The following values are all machine-learning estimates of the named functional's results, rather than calculations or measurements. Some random noise has been added.

The segregation energy (final minus initial energy as the dopant leaves the semiconductor interior for the best interface site) obtained with ML-predicted r2SCAN for one Ga atom in place of a host Si atom in the interfacial region of TiOs/Si (111) (remark: an idealized interface) is -1.26 eV.
At the ML-predicted r2SCAN level, the dopant segregation energy (positive if the dopant prefers the semiconductor interior to every interface site) for interstitial Al at the junction of ErAu and SiGe (110) (remark: an idealized interface) is -3.7 eV.
ML-predicted r2SCAN predicts the segregation energy (final minus initial energy as the dopant leaves the semiconductor interior for the best interface site) for Mg on the Si sublattice at the interface of SiGe (100) with an overlayer of Sc (hcp) (remark: an idealized interface) to be -1.64 eV.
For a single vanadium interstitial in the interfacial region of ScNi2Ga/Si (110) (remark: an idealized interface), the segregation energy (negative when the best interface site is more stable than a site inside the semiconductor) at the ML-predicted r2SCAN level of theory is -2.2 eV.
With exchange and correlation described by ML-predicted r2SCAN, the best-site segregation energy for B occupying one Si site at the boundary between SiGe (110) and a film of Sn (remark: an idealized interface) is -0.5 eV.
The ML-predicted r2SCAN value of the bulk-to-interface transfer energy (dopant energy at the best interface site minus that in the semiconductor) for one Sc atom in an interstitial position at the plane of contact between Cr3Si and SiGe (110) (remark: an idealized interface) is about -2.3 eV.
ML-predicted r2SCAN segregation energy (energy change on moving the dopant from inside the semiconductor to its most stable interface site) for an interface between NbH2 and Si (110) containing Sb occupying one Si site (remark: an idealized interface): about -0.9 eV.
According to ML-predicted r2SCAN, the best-site segregation energy (interface minus semiconductor interior) for the vanadium interstitial at the interface of Nb (bcc) on Si (100) (remark: an idealized interface) equals about -2.56 eV.
The table lists the ML-predicted r2SCAN segregation energy per dopant atom for the Nb_i defect at the HfSi/SiGe (110) interface (remark: an idealized interface) as about -2.9 eV.
Modelling the Zr_i defect at an interface site in the Hf2Cu (relaxed from COD 1524980)/Si (100) stack (remark: an idealized interface) with ML-predicted r2SCAN, one finds that the interface segregation energy is -3.5 eV.
ML-predicted r2SCAN best-site segregation energy (interface minus semiconductor interior) for a substitutional Sn atom sitting between the a-Zn0.7Zr0.3O1.3 film and the Si (100) surface (remark: an idealized interface; a learned potential made the glass): about 0.2 eV.
For Ag at an interstitial site at the junction of WSi2 (MoSi2 type) and Ge (100) (remark: an idealized interface), ML-predicted r2SCAN gives the segregation energy (energy change on moving the dopant from inside the semiconductor to its most stable interface site) as about -1.6 eV.
The dopant segregation energy obtained with ML-predicted r2SCAN for an extra Cu atom between lattice sites at the SiGe (100) face beneath a layer of Bi (remark: an idealized interface) is -0.6 eV.
Property: interfacial dopant segregation energy; system: the Ni interstitial placed at the Ta3Sn (relaxed from COD 4123983)-on-Si (110) interface (remark: an idealized interface); ML-predicted r2SCAN value: -2.1 eV.
Turning to Si on a host lattice site placed at the ErAs-on-Ge (110) interface (remark: an idealized interface), the ML-predicted r2SCAN bulk-to-interface transfer energy (dopant energy at the best interface site minus that in the semiconductor) amounts to 0.2 eV.
